These calculated values have been blurred a little, so none is exact.

For the migration barrier in all three dimensions for Ta(i) migration in germania (No. 136, rutile, net charge +5) (remark: r2SCAN's barrier changed by -0.85 eV from the smaller supercell to the larger, so it may not be converged in the cell's size; In r2SCAN a form with the displaced host atom further from the guest, or the host further rearranged, lies up to 0.8 eV below the lowest compact form), the approximate r2SCAN meta-GGA value is about 2.1 eV.
Result for Zn(i) migration in aluminum oxide (No. 12, θ-phase, net charge 0), approximate HSE06 hybrid DFT level, E_mig along [0 1 0]: 0.19 eV.
The value we adopt for the approximate HSE06 hybrid DFT migration barrier in all three dimensions of Al migration by the interstitial mechanism in Cu2O (Pn-3m, cuprite, charge +1) (remark: The r2SCAN search in the smaller supercell gave a path whose top lies 0.6 eV above this path's highest saddle in that same cell; r2SCAN's barrier changed by +0.35 eV from the smaller supercell to the larger, so it may not be converged in the cell's size; In r2SCAN a form with the displaced host atom further from the guest, or the host further rearranged, lies up to 0.2 eV below the lowest compact form) is about 0.73 eV.
In the approximate r2SCAN meta-GGA description of As(i) migration in gallium phosphide (No. 216, zinc-blende, singly negative), the migration barrier in all three dimensions is about 1.1 eV.
This section concerns V(Mg)-mediated Cu(Mg) diffusion in magnesium oxide (No. 225, rock-salt, doubly negative, unpaired electrons: 1) (remark: The lowest form has the vacancy as far from the guest as the definition allows, so they may repel, and be kept together only by the definition), whose migration barrier in all three dimensions in approximate HSE06 hybrid DFT is 1.8 eV.
Approximate HSE06 hybrid DFT | V(Si)-mediated P(Si) diffusion in silicon carbide (No. 216, 3C, net charge 0, unpaired electrons: 1) | migration barrier in all three dimensions | 4.9 eV
For Zr(i) migration in silicon carbide (No. 186, 4H, net charge +4), the E_mig within the (0 0 1) plane expected from approximate HSE06 hybrid DFT is about 1.83 eV.
We consider V(Ga)-mediated Sn(Ga) diffusion in gallium(III) oxide (No. 12, β-phase, doubly negative) (remark: r2SCAN's barrier changed by -0.33 eV from the smaller supercell to the larger, so it may not be converged in the cell's size), for which the approximate HSE06 hybrid DFT E_mig along [0 1 0] is 2.65 eV.
Estimated migration barrier in all three dimensions for Zr migration by the interstitial mechanism in GaP (F-43m, zinc-blende, charge 0, unpaired electrons: 2) (approximate HSE06 hybrid DFT): 1.47 eV.
At the approximate HSE06 hybrid DFT level, the migration barrier in all three dimensions for V(O)-mediated N(O) diffusion in germania (No. 136, rutile, singly positive) is 2.6 eV.
As for Y migration by the vacancy mechanism in ZrO2 (P21/c, monoclinic, on Zr's site, paired with a vacancy of Zr, charge -5) (remark: The guest and the vacancy have formal charges of one sign, so they may repel, and be kept together only by the definition), the E_mig along [0 0 1] with approximate HSE06 hybrid DFT comes out at about 2.5 eV.
Estimated E_mig within the (0 0 1) plane for Cl(i) migration in molybdenum disulphide (No. 194, bulk 2H, singly negative) (remark: r2SCAN's barrier changed by -0.26 eV from the smaller supercell to the larger, so it may not be converged in the cell's size) (approximate HSE06 hybrid DFT): about 1.4 eV.
Approximate r2SCAN meta-GGA | Sb(i) migration in tin dioxide (No. 136, rutile, triply positive) | E_mig along [1 -1 0] | about 1.37 eV
[approximate r2SCAN meta-GGA] The migration barrier in all three dimensions for O(i) migration in carbon (No. 227, diamond-cubic, net charge 0) is about 3.5 eV.
For a system consisting of Al(i) migration in zinc sulphide (No. 216, zinc-blende, triply positive) (remark: In r2SCAN a form with the displaced host atom further from the guest, or the host further rearranged, lies up to 0.3 eV below the lowest compact form), the approximate HSE06 hybrid DFT migration barrier in all three dimensions is 1.87 eV.
